Learned estimates of DFT results for materials that may not exist:

[ML-r2SCAN+rVV10] Ba2ZrO4(001) [I4/mmm]/KO(110) [Cmce] stack, lattice match 2 (remark: this method failed a lab check): work of separation per unit area = 0.52 J m⁻²
[ML-r2SCAN+rVV10] KI(100) [Fm-3m]/CdSe(10-10) [P63mc] stack (remark: this method failed a lab check): work of separation per unit area = 0.29 J m⁻²
[ML-DFT (r2SCAN)] Nb6O13 (space group C2/m): ΔHf = -2.80 eV atom⁻¹
[ML-DFT (r2SCAN)] Ta2Ni/CdZnTe2(110) metal-semiconductor junction: areal energy density of the interface = 1.10 J m⁻²
[ML-r2SCAN+rVV10] Na2Th2Ir5Si5 (space group Amm2): elastic shear modulus = 58 GPa
[ML-DFT (r2SCAN)] Ca18Ge2SiSn6 (space group Immm), 300 K: isotope-pure lattice thermal conductivity (LTC) = 1.40 W/(m K)
[ML-r2SCAN with HSE06 band edges] ReB2/SiGe(100) metal-semiconductor junction (remark: this method failed a lab check): n-type barrier height = 0.66 eV
[ML-r2SCAN+rVV10] Ra3La6S2Se7 (space group P-31m), (0001) surface: surface energy = 0.78 J m⁻²
[ML-r2SCAN+rVV10] amorphous 73.9In2O3-17.4MgO-8.7ZrO2 (mol%) (remark: a learned potential made the glass): density = 6.54 g/cm³
[ML-DFT (r2SCAN)] AuIrNb2 (space group Pm), pair of Au_Nb and Nb_Au antisite defects, charge: 0: total energy change on exchanging the positions of two nearby atoms = 1.00 eV
[ML-r2SCAN+rVV10] CuSe5Sr2Zr (space group Cmc21): ΔHf = -1.59 eV atom⁻¹
[ML-HSE06 with spin–orbit coupling] InP0.8125Sb0.1875/Al0.25Ga0.75Sb on GaSb(001) (remark: this method failed a lab check): valence band offset ΔEv (positive if lower in Al0.25Ga0.75Sb) = -0.47 eV
[ML-r2SCAN+U+rVV10] Mg3Mn8O22Ti4(001) slab (space group P1): ionization potential (IP) = 5.32 eV
[ML-HSE06 with spin–orbit coupling] Hg0.0625Mg0.9375Se/ZnSe0.6875Te0.3125 heterojunction, pseudomorphic on InP(001) (remark: this method failed a lab check): conduction band offset ΔEc (positive if lower in Hg0.0625Mg0.9375Se) = -0.07 eV
[ML-r2SCAN+rVV10] a-Sb23Ge17Te60 (remark: a learned potential made the glass): energy of formation from the elements = 0.03 eV atom⁻¹
[ML-DFT (r2SCAN)] Hf3MoN6 (space group Cmc21): elastic shear modulus = 89 GPa